Values estimated by a neural network for materials that may not exist:

We ran ML-HSE on the Ni3Sb4O6F6(211) surface (I-43m) (from the bulk band edges) and found that its ionization energy is 7.04 eV.

We ran ML-r²SCAN on Al2TeO4 (I4/m) and found that its clamped-ion dielectric permittivity ε(∞) is 4.24.

We ran ML-r²SCAN on a SrAl electrode on amorphous Al2O3 (remark: a learned potential made the glass; this method failed a lab check) and found that its WF_eff is 3.27 eV.

When the (010) surface of Li4ZnAlAs3 (Cm) is calculated with ML-r²SCAN+rVV10, the surface energy γ is 0.76 J m-2.

We ran ML-r²SCAN+rVV10 on the Pb(110)–monolayer Bi2Te3 interface and found that its unrelaxed work of adhesion is 0.45 J m-2.

We ran ML-r²SCAN on Pd6SnSb (P4/mmm) and found that its bulk elastic modulus is 165 GPa.

When vacancy-mediated O self-diffusion in Ba2ThHfO6 (Fm-3m) (ion charge: -2, path: the easiest) is calculated with ML-HSE06 on a learned potential's paths, the Em is 0.53 eV.

We ran ML-r²SCAN+rVV10 on amorphous boron aluminum silicon oxide (Al/(B+Al+Si) = 0.16, Si/(B+Al+Si) = 0.12) (remark: a learned potential made the glass) and found that its formation energy is -2.67 eV atom⁻¹.

When La3CuSiTe7 (P63) (calculated at 300 K) is calculated with ML-r²SCAN+rVV10, the lattice contribution to thermal conductivity in the isotopically pure limit is 1.49 W/(m·K).

When Ir(100) [Fm-3m] on ZnO(0001)A [P63mc] is calculated with ML-r²SCAN+rVV10 with HSE06 band edges (remark: this method failed a lab check), the electron Schottky barrier is 0.74 eV.

When C9H8O (P21/c) (at 300 K) is calculated with ML-r²SCAN, the lattice contribution to thermal conductivity in the isotopically pure limit is 1.83 W/(m·K).

We ran ML-r²SCAN on InGaAs2(110) contacted by Pd5B2 and found that its specific interfacial energy is 0.44 J m-2.

We ran ML-r²SCAN+rVV10 with HSE06 band edges on the BaWO4(001)/Ag(001) interface and found that its electron Schottky barrier is 1.94 eV.

When the NiSi2(111)–monolayer PbI2 interface is calculated with ML-r²SCAN+rVV10 with HSE06 band edges (remark: this method failed a lab check), the electron Schottky barrier is 0.23 eV.

We ran ML-r²SCAN+U on KCuMn(PO4)2 (P21/c) and found that its predicted bandgap energy is 1.44 eV.

When a Co-for-Mg substitution in MgCd7O8 (P3m1) (growth conditions most conducive to defect formation) is calculated with ML-r²SCAN with HSE06 band edges (remark: further charges may be stable), the defect formation energy at mid-gap is -0.67 eV.

We ran ML-r²SCAN+rVV10 on amorphous zinc boron silicon tin oxide (B/(Zn+B+Si+Sn) = 0.29, Si/(Zn+B+Si+Sn) = 0.26, Sn/(Zn+B+Si+Sn) = 0.12) (remark: a learned potential made the glass) and found that its volumetric mass density is 3.75 g/cc.

When Nb3Mg8Ir (P2/m) is calculated with ML-r²SCAN, the plasma energy is 3.28 eV.

When CaRh2Si2 (I4/mmm) is calculated with ML-r²SCAN, the mean linear CTE at 300 K is 9.2 ppm/K.

We ran ML-r²SCAN on a learned potential's paths on Sn migration by the vacancy mechanism in IrSn4 (Pnnm) (path: the easiest) and found that its Em is 0.62 eV.

When Co3MnO4 (P-43m) is calculated with ML-r²SCAN, the rigidity modulus is 31.3 GPa.

When the AlP5O12(10-14) surface (R-3m) (from the bulk band edges) is calculated with ML-r²SCAN, the ionization energy is 7.84 eV.

When Mg_{i} diffusion in Mg3WN4 (Pmn21) (ion charge: 2, path: the easiest) is calculated with ML-r²SCAN on a learned potential's paths, the Em is 0.63 eV.

When two-layer Au2Se3O10 is calculated with ML-r²SCAN+rVV10 (remark: this method failed a lab check), the reversible work of separation per unit interface area is 0.396 J m-2.

When KSbSeS (P-1) is calculated with ML-r²SCAN+rVV10, the effective mass of electrons is 0.55 m_0.

We ran ML-r²SCAN with HSE06's shift on amorphous Si70Lu19Sr11 oxide (remark: a learned potential made the glass; this method failed a lab check) and found that its predicted Tauc gap energy ET is 6.43 eV.

We ran ML-r²SCAN on YIrO5 (P4mm) and found that its plasma energy is 1.16 eV.

When Sr2Sm2Al4O11 (Ibam) is calculated with ML-r²SCAN, the rigidity modulus is 91 GPa.

When a NaCl(100) [Fm-3m]/HgCdO2(100) [C2/m] heterostructure is calculated with ML-r²SCAN+rVV10 with HSE06 band edges, the hole barrier from NaCl into HgCdO2 is -1.47 eV.

When Zn-doped Al at 650 K is calculated with ML-r²SCAN, the ΔG_seg (bulk → GB) is -0.16 eV.

When InGaP2(001) contacted by W5Si3 is calculated with ML-r²SCAN with HSE06 band edges (remark: this method failed a lab check), the electron Schottky barrier is 0.83 eV.

When InCu3Sn3Ge3 (Pca21) is calculated with ML-r²SCAN+rVV10, the rigidity modulus is 33.0 GPa.